Estimated by a model fitted to DFT

ML-estimated HSE06 gives a nearest-neighbor pair of a Cr atom at an interstitial site and W substituting for Hf in monoclinic HfO2 a binding energy of the pair in charge state 0 of 0.62 eV.
ML-estimated HSE06 gives the nearest-neighbour configuration of substitutional C on the O site and a single Ta atom replacing Al in θ-Al2O3 a binding energy of the complex formed via C_O(-1) + Ta_Al(+1) → C_O–Ta_Al(0) of 2.85 eV.
ML-estimated HSE06 predicts that a nearest-neighbor pair of a Cl atom at an interstitial site and a Ca atom occupying a Ga site in alpha-GaN has a fixed-charge binding energy for Ca_Ga(-1) + Cl_i(+1) → Ca_Ga–Cl_i(0) of 1.01 eV.
ML-predicted HSE06 predicts that Sc on Si's site next to Sn on Si's site in α-quartz SiO2 has a binding energy, neutral complex from neutral partners of 0.2 eV.
estimated HSE06 gives the Ag_Zn-S_O pair in InGaZnO4 [P2/m] (an ordered alloy) a binding energy (positive if they attract) (Fermi level at the valence band's top) of 1.15 eV.
surrogate HSE06 predicts that the Al_Si-Se_C complex in 3C-SiC has a binding energy of the pair in charge state +1 of 1.32 eV.
ML-predicted HSE06 predicts that the Si_Sn-H_i complex in litharge-type SnO has a charge-neutral pair binding energy of 0.44 eV.
ML-predicted HSE06 gives Nb on Zr's site next to interstitial Cr in monoclinic ZrO2 [P21/c] an energy released by the reaction Nb_Zr(-1) + Cr_i(0) → Nb_Zr–Cr_i(-1) of 0.54 eV.
ML-predicted HSE06 predicts that N on O's site next to Sn on Zn's site in B4 ZnO has a binding energy of the pair in charge state +1 of 1.81 eV.
surrogate HSE06 gives Ga on Si's site next to interstitial Be in c-Si a pair binding energy (Ga_Si(-1) + Be_i(+2) → Ga_Si–Be_i(+1)) of 1.22 eV.
surrogate HSE06 predicts that a Ta_Ge substitution next to Y in place of one Ge atom in alpha-quartz GeO2 [P3121] has a pair binding energy at total charge 0 of 0.98 eV.